Machine-learning estimates, not calculations

{"formula": "hcp Co", "case": "diffusion of Co-site P via Co vacancies", "xc": "ML-estimated r2SCAN meta-GGA", "migration barrier [eV]": 0.86}
{"formula": "Ag", "case": "diffusion of Ag-site As via Ag vacancies", "xc": "ML-predicted r2SCAN meta-GGA", "migration barrier [eV]": 0.53}
{"formula": "β-Ga2O3", "sg": "C2/m", "case": "Ti-Ti pair (Ti_Ga–Ti_Ga)", "xc": "ML-estimated HSE06 hybrid DFT", "complex binding energy for Ti_Ga (q = 0) + Ti_Ga (q = +1) ⇌ (Ti_Ga–Ti_Ga) (q = +1) (> 0 is attractive) [eV]": 0.1}
{"formula": "C", "sg": "Fd-3m", "case": "Cu on C's site next to interstitial N", "xc": "ML-estimated HSE06 hybrid DFT", "complex binding energy for Cu_C (q = 0) + N_i (q = 0) ⇌ (Cu_C–N_i) (q = 0) (> 0 is attractive) [eV]": 3.77}
{"formula": "4H-SiC", "case": "Ni-Li pair (Ni_i–Li_i)", "xc": "estimated HSE06 hybrid DFT", "remark": "shallow levels aren't counted", "double donor level (2+/+) above Ev [eV]": 0.45}
{"formula": "ZrO2", "sg": "P21/c", "case": "Mn migration by the vacancy mechanism, monoclinic, on Zr's site, paired with a vacancy of Zr, charge -1", "xc": "ML-predicted r2SCAN meta-GGA", "migration barrier [eV]": 2.81}
{"formula": "2H-MoS2", "sg": "P63/mmc", "case": "Ba on Mo's site next to Ti on Mo's site", "xc": "surrogate HSE06 hybrid DFT", "remark": "shallow levels aren't counted", "triple acceptor level (2-/3-) above Ev [eV]": 1.34}
{"formula": "rhombohedral perovskite LaAlO3", "case": "Li-Ca pair (Li_Al–Ca_La)", "xc": "ML-HSE06 hybrid DFT", "complex binding energy for Ca_La (q = -1) + Li_Al (q = -1) ⇌ (Ca_La–Li_Al) (q = -2) (> 0 is attractive) [eV]": 0.05}
{"formula": "α-Al2O3", "sg": "R-3c", "case": "Zn on Al's site next to interstitial N", "xc": "ML-predicted HSE06 hybrid DFT", "complex binding energy for Zn_Al (q = -1) + N_i (q = +2) ⇌ (Zn_Al–N_i) (q = +1) (> 0 is attractive) [eV]": 1.38}
{"formula": "bixbyite In2O3", "sg": "Ia-3", "case": "Al on In's site next to interstitial Li", "xc": "ML-predicted HSE06 hybrid DFT", "complex binding energy for neutral pair from neutral constituents (> 0 is attractive) [eV]": 0.2}
{"formula": "ZnO", "case": "Ti-Hf pair (Ti_Zn–Hf_Zn)", "xc": "surrogate HSE06 hybrid DFT", "remark": "shallow levels aren't counted", "transition level (4+/3+) below Ec [eV]": 1.06}
{"formula": "HfO2", "sg": "Pca21", "case": "Re on Hf's site next to interstitial vanadium (V, which isn't a vacancy)", "xc": "ML-predicted HSE06 hybrid DFT", "complex binding energy for Re_Hf (q = +1) + vanadium_i (q = +2) ⇌ (Re_Hf–vanadium_i) (q = +3) (> 0 is attractive) [eV]": 0.06}
{"formula": "ordered Hf0.5Zr0.5O2", "sg": "Pc", "case": "Mn-Al pair (Mn_i–Al_Hf), an ordered alloy", "xc": "surrogate HSE06 hybrid DFT", "complex binding energy for Fermi level at the conduction band minimum (> 0 is attractive) [eV]": 0.17}
{"formula": "cubic Y2O3", "sg": "Ia-3", "case": "vacancy of Y next to interstitial Na", "xc": "ML-predicted HSE06 hybrid DFT", "remark": "shallow levels aren't counted", "transition level (+/2-) above Ev [eV]": 1.44}
{"formula": "CdTe", "case": "K-Ga pair (K_Cd–Ga_Cd)", "xc": "surrogate HSE06 hybrid DFT", "complex binding energy for Ga_Cd (q = +1) + K_Cd (q = -1) ⇌ (Ga_Cd–K_Cd) (q = 0) (> 0 is attractive) [eV]": 0.43}
{"formula": "alpha-quartz SiO2", "sg": "P3221", "case": "Be-Al pair (Be_i–Al_Si)", "xc": "ML-predicted HSE06 hybrid DFT", "remark": "shallow levels aren't counted", "transition level (+/-) above Ev [eV]": 6.19}
{"formula": "ZnTe", "sg": "F-43m", "case": "Co migration by the interstitial mechanism, zinc-blende, charge +1", "xc": "estimated r2SCAN meta-GGA", "migration barrier [eV]": 0.54}
{"formula": "fluorite-type CaF2", "case": "Al hopping between interstitial positions, -1 charge state", "xc": "ML-estimated r2SCAN meta-GGA", "migration barrier [eV]": 0.94}
{"formula": "tetragonal SrTiO3", "case": "Cl-Mg pair (Cl_i–Mg_Ti)", "xc": "estimated HSE06 hybrid DFT", "complex binding energy for Mg_Ti (q = -2) + Cl_i (q = 0) ⇌ (Mg_Ti–Cl_i) (q = -2) (> 0 is attractive) [eV]": 0.32}
{"formula": "GaN", "case": "F-Lu pair (F_i–Lu_Ga)", "xc": "ML-predicted HSE06 hybrid DFT", "remark": "shallow levels aren't counted", "donor level (+/0) above Ev [eV]": 0.58}
{"formula": "zircon-type HfSiO4", "case": "N-C pair (N_O–C_O)", "xc": "surrogate HSE06 hybrid DFT", "complex binding energy for neutral pair from neutral constituents (> 0 is attractive) [eV]": 2.38}
{"formula": "zinc-blende Si0.5Ge0.5", "case": "Li-S pair (Li_i–S_Ge), an ordered alloy", "xc": "estimated HSE06 hybrid DFT", "complex binding energy for Fermi level at the conduction band minimum (> 0 is attractive) [eV]": 0.7}
{"formula": "α-SnO", "sg": "P4/nmm", "case": "Y-Al pair (Y_Sn–Al_Sn)", "xc": "estimated HSE06 hybrid DFT", "complex binding energy for Al_Sn (q = -1) + Y_Sn (q = +1) ⇌ (Al_Sn–Y_Sn) (q = 0) (> 0 is attractive) [eV]": 0.34}
{"formula": "wurtzite AlN", "sg": "P63mc", "case": "Fe on Al's site next to Li on Al's site", "xc": "surrogate HSE06 hybrid DFT", "remark": "shallow levels aren't counted", "triple acceptor level (2-/3-) above Ev [eV]": 4.64}